Estimates, from a fitted model

Columns: ML-estimated band gap [electronvolts]; ML-estimated mean atomic volume [Å³]; ML-estimated Debye characteristic temperature [K]; ML-estimated formation enthalpy [eV/atom]
AgGa2LiGeSe6 | 2.18 24.2 221 -0.66
Sr0.04Ba0.96Ca2As2 (P-3m1) | 1.82 32.3 247 -1.34
EuRuSe2O8 (Aem2) | 2.27 13.88 304 -1.58
ZnCa2P2 | 1.85 22.4 401 -1.08
Ni0.08Mg0.92O | 5.26 9.32 915 -2.93
SbP | 0.82 23.9 253 -0.04
Ge0.15Pb0.85Se | 0.26 28.1 168 -0.46
TmFe0.9Ga0.1O3 | 2.19 11.20 475 -2.88
Ge0.98La0.02S2 | 3.37 24.9 245 -0.47
B3C | 1.69 7.72 1446 -0.12
Ni2Cr4Cs9As3Se20 | 0.85 31.6 148 -0.84
CaKPSe4 | 2.67 28.6 186 -1.12
Zn2RbBS3Cl2 | 4.94 25.7 202 -1.26
Sc3Al2Si3Ag5S16 | 2.54 20.3 288 -1.10
CaFI | 6.21 25.0 207 -3.03
Pb0.67La0.22Zr0.5Ti0.5O3 | 3.52 13.37 347 -2.91
Mo0.03W0.97Se2 | 1.57 20.2 234 -0.65
Ga3Rb3SiSe8 | 2.59 29.3 170 -1.06
MnO0.9S1.1 | 2.27 15.66 372 -1.24
Ca0.85Sr0.15PdPt2O6 | 1.20 11.56 379 -1.26
WIn2O6 | 3.44 12.09 449 -2.04
Mn0.25Cd0.75I2 | 3.34 35.8 122 -0.71
cesium zirconium iodide | 2.30 43.9 107 -1.47
TiLaPb2O6 (P21/c) | 2.91 14.41 299 -2.54
Sr1.9Ca0.1NiWO6 | 3.16 12.23 425 -2.63
Au3Sb0.75P0.25S3 | 1.96 22.0 119 -0.14
Cs0.99K0.01Tb2Ag3Se5 | 1.74 26.3 192 -1.26
In7.84Na0.16SbAs7 (F-43m) | 0.38 28.7 232 -0.26
Ba2ScTe5Y | 1.11 34.4 193 -1.75
BiCuOMo0.18P0.82 | 0.61 17.99 197 -0.66
Ti3Cs2O7 | 3.60 16.44 350 -3.05
HoFe0.2Se0.8O3 | 2.68 14.13 342 -2.48